| compound | symmetry | system | functional | E_vac − E_VBM [eV] |
|---|---|---|---|---|
| Cs3AgSn4 | Pmmn | (010) surface | ML-r2SCAN+rVV10 | 2.09 |
| Au2 Ba4 Bi1 Sb1 | P4/mmm | (101) face | ML-r2SCAN+rVV10 | 3.02 |
| InGaBr3 | Pc | (10-2) surface | ML-r2SCAN meta-GGA | 6.17 |
| strontium metasilicate (SrSiO3) | P212121 | (001) face | ML-r2SCAN meta-GGA | 5.66 |
| NaEuPO4 | Cmcm | (001) surface | ML-r2SCAN meta-GGA | 1.89 |
| La2 N4 S1 Si2 | P21 | (001) face | ML-DFT (PBEsol) | 5.00 |
| zirconium dicarbonate (Zr(CO3)2) | Pa-3 | (201) face | ML-r2SCAN+rVV10 | 7.67 |
| F4 La1 Rb1 | Ama2 | (010) face | ML-r2SCAN meta-GGA | 7.36 |
| Sc3CrO6 | P-31c | (0001) surface | ML-r2SCAN+U | 5.37 |
| C4 Ga1 N1 Si4 | C2 | (100) face | ML-r2SCAN meta-GGA | 5.20 |
| nickel sulphate (NiSO4) | P42/m | (120) face | ML-r2SCAN meta-GGA | 7.58 |
| Cs1 O5 Sb3 | P21/c | (001) face | ML-r2SCAN+rVV10 | 4.95 |
| zinc gallium sulfide (ZnGa2S4) | I-4 | (100) face | ML-r2SCAN meta-GGA | 6.51 |
| Cl4 Cu1 Na2 | C2/m | (101) face | ML-r2SCAN+rVV10 | 6.68 |
| Ba1 Co1 O1 S1 | Cmcm | (001) face | ML-r2SCAN meta-GGA | 3.48 |
| Mg2Be6Te3Se5 | P1 | (010) surface | ML-r2SCAN+rVV10 | 5.98 |
| RbKOsF6 | P312 | (10-11) surface | ML-r2SCAN meta-GGA | 4.56 |
| La3BO6 | Pnma | (101) surface | ML-r2SCAN meta-GGA | 5.05 |
| Sr2NiUO6 | P1 | (101) surface | ML-r2SCAN meta-GGA | 4.29 |
| Ba1 O3 Zn2 | Imm2 | (116) face | ML-r2SCAN meta-GGA | 4.42 |
| CaAl2N2 | Pnnm | (100) surface | ML-r2SCAN meta-GGA | 3.12 |
| C3H6MnN4O4 | Pca21 | (010) face | ML-r2SCAN meta-GGA | 4.90 |
| RbNbOI4 | C2 | (100) surface | ML-r2SCAN meta-GGA | 6.30 |
| Bi1 O2 S2 Sb1 | P-3m1 | (10-10) face | ML-r2SCAN meta-GGA | 5.88 |
| Rb1 Si1 Te4 Tl1 Zn1 | C2/c | (001) face | ML-r2SCAN meta-GGA | 4.67 |
| RaEu2F8 | R32 | (10-10) surface | ML-r2SCAN meta-GGA | 6.97 |
| Ca1 Pd1 Se2 | P42/mmc | (101) face | ML-r2SCAN meta-GGA | 4.96 |
| Ga1 La1 Mg1 O4 | P2/m | (001) face | ML-r2SCAN meta-GGA | 6.17 |
| ordered Ga0.2Al0.8N | R3m | (11-20) face | ML-r2SCAN+rVV10 | 5.81 |
| Ni2SiO4 | Pnma | (101) surface | ML-r2SCAN+U | 5.65 |
| indium orthoniobate (InNbO4) | I41md | (100) face | ML-r2SCAN meta-GGA | 7.63 |
| thallium leucite (TlAlSi2O6) | - | (101) face | ML-r2SCAN+rVV10 | 6.13 |